Wherever a method is named below, the value is a machine-learned estimate of what it would give, not a calculation or measurement. Some random noise has been added.

In the surrogate r2SCAN description of monazite-type LaPO4(010) coated with W(110), with N impurities at 9.3e14 cm⁻² at the boundary (remark: not checked against measurements), the relaxed adhesion energy (work per area to split the interface, minimized over which surface keeps the impurity) is 0.3 J/m^2.
Question: For Se on Ge's site next to interstitial W in diamond-cubic Ge (Fd-3m), what is the E_bind (neutral defects, positive means attraction) in surrogate HSE06? Answer: about 1.33 eV.
For a system consisting of the Cu(001)/TiSi-terminated Mn5Si3-type Ti5Si3(10-11) interface after the addition of 4.9e14 B atoms per square centimetre (remark: not checked against measurements), the surrogate r2SCAN interfacial work of separation is 2.9 J/m^2.
The short answer is that the surrogate r2SCAN segregation energy (energy change on moving the dopant from inside the semiconductor to its most stable interface site) for an interstitial B atom located at the Ge(001)/Eu boundary (remark: an idealized interface) is -3.46 eV.
Using surrogate HSE06, we find that the pair binding energy (neutral pair from neutral constituents, positive if bound) for the Be_Sr-P_Ti associate in tetragonal strontium titanate is 1.0 eV.
At the surrogate HSE06 level, the complex binding energy (> 0 is attractive) for neutral pair from neutral constituents for the antimony-fluorine pair (Sb_Ga–F_i) in monoclinic Ga2O3 is about 3.5 eV.
Evaluating the impurity-modified work of separation for RuAl(110) bonded to Si3N4(10-10) (β-silicon nitride type) with N at 0.22 monolayer coverage in between (remark: not checked against measurements) with surrogate r2SCAN gives 2.0 J/m^2.
When Au_Ge–Ba_Ge in α-Ge is treated with surrogate HSE06, the binding energy E_b for neutral defects (positive = bound) is 1.35 eV.
Applied to interstitial Ag placed at the PdSi (MnP type)-on-SiGe(110) interface (remark: an idealized interface), surrogate r2SCAN gives the solute segregation energy (energy with the dopant at its preferred interface site less that with it in the semiconductor) as -2.2 eV.
Surrogate r2SCAN puts the best-site segregation energy (interface minus semiconductor interior) for a single Co interstitial at the plane of contact between Yb and Si(110) (remark: an idealized interface) at -1.8 eV.
